Estimates for ideal, clean interfaces

With estimated r²SCAN+rVV10, we obtain for P63/mmc Zr(10-11) on P6/mmm YCu5(10-10) a work of separation (WoS) of 3.33 J/m². With estimated r²SCAN+rVV10, we obtain for Fm-3m Ag(111) on P41212 TeO2(101) (remark: this method failed a lab check: work of separation) a work of separation (WoS) of 0.68 J/m². With estimated r²SCAN+rVV10, we obtain for Pm-3n Mo3Ga(110) on Fm-3m TaC(100) a work of separation (WoS) of 3.49 J/m². Calculations on a LaCuO2(01-12) [R-3m]/BiOCl(001) [P4/nmm] stack with estimated r²SCAN+rVV10 yield a work of separation (WoS) of 0.49 J/m².